A fitted model's guesses:

formula & space group & system & method & remark & formation energy with Fermi level at valence band top (charge +1) [eV] \\
\hline
La$_{3}$AlO$_{6}$ & #36 & point defect H$_{\mathrm{i}}$, in the growth limit that most favours this defect & ML-r²SCAN with HSE06 band edges & further charges may be stable & -2.03 \\
stillwellite-type BaBPO$_{5}$ & - & point defect F$_{\mathrm{O}}$, in the growth limit that most favours this defect & ML-r²SCAN with HSE06 band edges & further charges may be stable & -2.43 \\
In$_{2}$AlN$_{3}$ & #36 & point defect H$_{\mathrm{i}}$, in the growth limit that most favours this defect & ML-r²SCAN with HSE06 band edges & further charges may be stable & -0.40 \\
Ca$_{10}$Ge$_{2}$Te$_{3}$O$_{9}$ & #85 & point defect La$_{\mathrm{Ca}}$, in the growth limit that most favours this defect & ML-r²SCAN+rVV10 with HSE06 band edges & further charges may be stable & -0.53 \\
trirutile CuTa$_{2}$O$_{6}$ & - & point defect Cr$_{\mathrm{Cu}}$, in the growth limit that most favours this defect & ML-r²SCAN with HSE06 band edges & further charges may be stable & -1.22 \\
Zn$_{2}$Ge$_{2}$As$_{3}$P & #5 & point defect Mn$_{\mathrm{Zn}}$, in the growth limit that most favours this defect & ML-r²SCAN+rVV10 with HSE06 band edges & further charges may be stable & 0.56 \\
RbCuSe$_{4}$ & #19 & point defect F$_{\mathrm{Se}}$, in the growth limit that most favours this defect & ML-r²SCAN+rVV10 with HSE06 band edges & further charges may be stable & 1.18 \\
Cs$_{2}$Al$_{2}$Hg$_{3}$Se$_{4}$S$_{2}$ & #155 & point defect Al$_{\mathrm{Hg}}$, in the growth limit that most favours this defect & ML-r²SCAN with HSE06 band edges & further charges may be stable & -0.63 \\
HgCd$_{2}$Te$_{3}$ & #36 & point defect In$_{\mathrm{Cd}}$, in the growth limit that most favours this defect & ML-r²SCAN+rVV10 with HSE06 band edges & further charges may be stable & -0.55 \\
In$_{4}$AsP$_{3}$ & #215 & point defect O$_{\mathrm{P}}$, in the growth limit that most favours this defect & ML-r²SCAN+rVV10 with HSE06 band edges & further charges may be stable & 0.94 \\
BaSb2B2O7 & R32 & Au on Sb's site, in the growth that favours it most & ML-r²SCAN with HSE06 band edges & further charges may be stable & 2.53 \\
InSbO$_{4}$ & #14 & point defect Sn$_{\mathrm{In}}$, in the growth limit that most favours this defect & ML-r²SCAN with HSE06 band edges & further charges may be stable & -2.77 \\
PKU-5 (Al4B6O15) & - & Mg on Al's site, in the growth that favours it most & ML-r²SCAN with HSE06 band edges & further charges may be stable & 1.76 \\
Ag$_{2}$GeTe$_{2}$S & #36 & point defect Cl$_{\mathrm{Te}}$, in the growth limit that most favours this defect & ML-r²SCAN+rVV10 with HSE06 band edges & further charges may be stable & 0.54 \\
BaY2O4 & Cmcm & Y vacancy, in the growth that favours it most & ML-r²SCAN with HSE06 band edges & further charges may be stable & 3.81 \\
Zn2OS & I-42d & N on O's site, in the growth that favours it most & ML-r²SCAN with HSE06 band edges & further charges may be stable & 1.95 \\
SiC & #156 & point defect As$_{\mathrm{Si}}$, in the growth limit that most favours this defect & ML-r²SCAN with HSE06 band edges & further charges may be stable & 0.15 \\
SrTe & Fm-3m & interstitial H, in the growth that favours it most & ML-r²SCAN+rVV10 with HSE06 band edges & further charges may be stable & 1.08 \\
Ba$_{5}$Sb$_{4}$ & #64 & point defect C$_{\mathrm{Sb}}$, in the growth limit that most favours this defect & ML-r²SCAN+rVV10 with HSE06 band edges & further charges may be stable & 3.78 \\
MgZnS2 & P-4m2 & S on Zn's site, in the growth that favours it most & ML-r²SCAN with HSE06 band edges & further charges may be stable & 1.35 \\
NaTaO2 & P63/mmc & interstitial O, in the growth that favours it most & ML-r²SCAN with HSE06 band edges & further charges may be stable & 3.58 \\
MgCdTe$_{2}$ & #160 & point defect Cr$_{\mathrm{Mg}}$, in the growth limit that most favours this defect & ML-r²SCAN+rVV10 with HSE06 band edges & further charges may be stable & 0.50 \\
CuZn$_{2}$InS$_{4}$ & #121 & point defect Mg$_{\mathrm{Cu}}$, in the growth limit that most favours this defect & ML-r²SCAN with HSE06 band edges & further charges may be stable & -0.80 \\
Bi$_{2}$Se$_{3}$ & #166 & point defect H$_{\mathrm{i}}$, in the growth limit that most favours this defect & ML-r²SCAN+rVV10 with HSE06 band edges & further charges may be stable & 0.66 \\